Within ML-r2SCAN, ScCo4In [P63mc, No. 186] is found to have a ΔEf of -0.14 eV per atom.

Within ML-r2SCAN+rVV10, the (10-11) surface plane of CaGa5 [P6/mmm, No. 191] is found to have a γ_surf of 0.64 J/m2.

Within ML-r2SCAN+U, CaLaCoO4 [P212121, No. 19] is found to have an electron band mass of 9.6 m_e.

Pd(001) on top of N-ended TaN(10−12) (tungsten carbide type) was studied in ML-r2SCAN+rVV10 (remark: this method failed a lab check), where its interfacial work of separation equals 2.46 J/m2.